Na26InNb7O32 [P1, no. 1] by ML-r²SCAN => modulus of rigidity (G) 41.3 GPa
ordered ZnGe0.5Si0.5P2 [I-4, no. 82], (1 0 1) surface by ML-r2SCAN+rVV10 => surface formation energy 1.18 J/m²
NaFe3(SeO4)2(OCs)6 [C2, no. 5] by ML-r2SCAN+U and HSE06 => static dielectric constant ε_0 8.3
Ta-terminated TaB2 (0001) covered by Ru (0001) by ML-r2SCAN+rVV10 (remark: this method failed a lab check) => interfacial cleavage energy 6.18 J/m²
bcc Mo, isolated Sb solute atom by ML-r²SCAN => enthalpy of solution from the pure element 0.73 eV
BiInLa2Te6 [R3, no. 146], temperature: 300 by ML-r2SCAN+rVV10 => Tr(κ_L)/3 of the isotopically pure material at 300 K (BTE, r2SCAN functional) 0.71 W/(m K)
V2OS3 [P2_1/m, no. 11] by ML-r2SCANh => static dielectric constant ε_0 18.3
PbHf0.25Sn0.75O3/La0.5Y0.5Al0.75Sc0.25O3, coherently strained to (001)-oriented SrTiO3 by an ML model of a dielectric-dependent hybrid with spin–orbit coupling (remark: this method failed a lab check) => barrier height for holes going from the first layer to the second layer 0.79 eV
Pd2Au3C3 [Pbam, no. 55], (1 0 0) surface by ML-r2SCAN+rVV10 => work function 5.17 eV
Ti2Ga on a GaAs (110) substrate by ML-r2SCAN with HSE06 band edges (remark: this method failed a lab check) => Schottky barrier to the conduction band 0.43 eV
RbCoUO3 [Imm2] by ML-r²SCAN => predicted E_gap 0.17 eV
monolayer SnSe2 on Pb(110) by ML-r2SCAN+rVV10 => energy per unit area to separate the interface into unrelaxed slabs 0.70 J/m²